Estimated by a model fitted to DFT

According to estimated HSE06 hybrid DFT, oxygen-site carbon next to sodium in an interstitial position in baddeleyite-type hafnium oxide has an association energy (energy cost of separating the pair) for (C_O–Na_i)[0] from C_O[1−] + Na_i[1+] of 0.61 eV.